Machine-learning estimates, not calculations

Crystal & Space group & Case & Theory & Remark & Result \\
\hline
cubic GaAs & - & S_As substitution beside a Nb atom occupying a Ga site & ML-estimated HSE06 & - & binding energy (positive if they attract) (Nb_Ga(+1) + S_As(+1) → Nb_Ga–S_As(+2)) -0.2 eV \\
monoclinic HfO$_{2}$ & - & substitutional tantalum on the hafnium site adjacent to vanadium in an interstitial position & ML-hybrid DFT (HSE06) & shallow levels aren't counted & transition level above valence band (-1/-2) 5.38 eV \\
β-Ga2O3 & C2/m & complex of S in place of one O atom and a Mn interstitial & ML-predicted HSE06 & - & fixed-charge binding energy for S_O(0) + Mn_i(0) → S_O–Mn_i(0) 0.01 eV \\
4H-SiC & - & substitutional palladium on the carbon sublattice paired with scandium replacing a silicon atom & ML-HSE06 & - & binding energy of the complex formed via Pd_C(+1) + Sc_Si(-1) → Pd_C–Sc_Si(0) 1.21 eV \\